compound; functional; remark; Young modulus [GPa]
non-crystalline (Ga2O3)0.421(ZrO2)0.496(In2O3)0.083; ML-r2SCAN+rVV10; a learned potential made the glass; 120
non-crystalline (SnO2)0.705(In2O3)0.136(SiO2)0.159; ML-r2SCAN+rVV10; a learned potential made the glass; 113